Estimates for ideal, clean interfaces

{"compound": "film of hexagonal Sc5Ge3 (10-10) on tetragonal Zn3P2 (100)", "method": "estimated r2SCAN+rVV10", "remark": "this method failed a lab check: work of separation", "ideal work of separation [J m⁻²]": 2.36}
{"compound": "film of orthorhombic Cu3Sn (001) on L12 VRh3 (100)", "method": "estimated r2SCAN+rVV10", "ideal work of separation [J m⁻²]": 3.62}
{"compound": "film of TiSi2 (001) [Fddd] on cubic CsF (110)", "method": "estimated r2SCAN+rVV10", "remark": "this method failed a lab check: work of separation", "ideal work of separation [J m⁻²]": 0.95}
{"compound": "film of hexagonal Tm (10-11) on tetragonal MnAl (001)", "method": "estimated r2SCAN+rVV10", "ideal work of separation [J m⁻²]": 3.04}
{"compound": "Fm-3m ZrC(100) on P63/mcm Sc5Si3(0001)", "method": "estimated r2SCAN+rVV10", "ideal work of separation [J m⁻²]": 2.04}
{"compound": "film of zircon-type YVO4 (110) on orthorhombic BaBr2 (101)", "method": "estimated r2SCAN+rVV10", "ideal work of separation [J m⁻²]": 0.64}
{"compound": "Cmcm NiB(010) on Pnma TiB(001)", "method": "estimated r2SCAN+rVV10", "ideal work of separation [J m⁻²]": 4.48}
{"compound": "Ta(110) on Nb2O5(100) (B-type pentoxide structure)", "method": "estimated r2SCAN+rVV10", "remark": "this method failed a lab check: a work of adhesion's change between two substrates", "ideal work of separation [J m⁻²]": 3.29}
{"compound": "film of orthorhombic PtSi (100) on orthorhombic Nb3B4 (001)", "method": "estimated r2SCAN+rVV10", "ideal work of separation [J m⁻²]": 4.07}
{"compound": "film of orthorhombic Cs2Se3 (110) on M'-GdTaO4 (010)", "method": "estimated r2SCAN+rVV10", "ideal work of separation [J m⁻²]": 0.45}
{"compound": "TiC (001) covered by Cu (001)", "method": "estimated r2SCAN+rVV10", "remark": "this method has passed no lab check, and failed one on pairs that react", "ideal work of separation [J m⁻²]": 2.43}
{"compound": "film of cubic PtAl (100) on cubic SrPd2 (100)", "method": "estimated r2SCAN+rVV10", "ideal work of separation [J m⁻²]": 2.4}
{"compound": "I4/mcm CoSn2(101) on I-42d CuInSe2(101)", "method": "estimated r2SCAN+rVV10", "remark": "this method failed a lab check: work of separation", "ideal work of separation [J m⁻²]": 0.79}
{"compound": "Pm-3m Ni3Si(110) on Fm-3m Ni(100)", "method": "estimated r2SCAN+rVV10", "ideal work of separation [J m⁻²]": 4.89}
{"compound": "tetragonal zirconia-structured HfO2 (001) covered by Ca (111)", "method": "estimated r2SCAN+rVV10", "remark": "this method failed a lab check: a work of adhesion's change between two substrates", "ideal work of separation [J m⁻²]": 1.5}
{"compound": "I4/m Zr5Te4(100) on I-42d ZnSnP2(110)", "method": "estimated r2SCAN+rVV10", "remark": "this method failed a lab check: work of separation", "ideal work of separation [J m⁻²]": 1.16}